{"compound": "SnO2", "space_group": "P42/mnm", "system": "interstitial H", "method": "an ML model of the study of a defect (r2SCAN, against HSE06's band edges)", "remark": "further charges may be stable", "defect formation enthalpy at mid-gap EF under the growth conditions most favourable to the defect [eV]": -0.53}
{"compound": "TeS2O6", "space_group": "P21/c, no. 14", "method": "ML-r²SCAN", "remark": "without LO-TO splitting", "highest Γ-point phonon frequency [cm⁻¹]": 1133}
{"compound": "Cs2GeP2", "space_group": "Ibam, no. 72", "method": "ML-r²SCAN", "G [GPa]": 7.5}
{"compound": "Cu3Os deposited on a-SiO2", "method": "ML-r²SCAN", "remark": "a learned potential made the glass", "unrelaxed work of separation [J/m²]": 0.55}
{"compound": "Sn dissolved in Rh at 700 K", "method": "ML-r²SCAN", "free energy change per solute atom on segregation from the bulk to grain boundaries [eV]": -0.53}
{"compound": "ScNaHg2I6", "space_group": "C2/c, no. 15", "method": "ML-HSE06", "predicted band gap [eV]": 2.75}
{"compound": "Ni16Fe6ZnTa", "space_group": "F-43m, no. 216", "method": "ML-r²SCAN", "E_f [eV/atom]": -0.09}
{"compound": "SrNbO3(100) [Pnma]/RbLaO2(0001) [R-3m]", "method": "ML-r2SCAN+rVV10", "remark": "this method failed a lab check", "W_sep [J/m²]": 0.28}
{"compound": "Ba/β-Ga2O3(100) stack", "method": "ML-r²SCAN", "interfacial energy [J/m²]": -4.15}
{"compound": "Lu3H6BrCl2O6", "space_group": "Pm, no. 6", "system": "for T = 300 K", "method": "ML-r2SCAN+rVV10", "kL (no isotope scattering) [W/(m·K)]": 3.4}
{"compound": "P63mc ZnS(0001)A on C2/c CaAl4O7(100)", "method": "ML-r2SCAN+rVV10 with HSE06 band edges", "hole barrier from ZnS into CaAl4O7 [eV]": 1.00}
{"compound": "HfGe2O6", "space_group": "C2/c, no. 15", "system": "(010) facet, from the bulk band edges", "method": "ML-r²SCAN", "ionization potential (IP) [eV]": 8.49}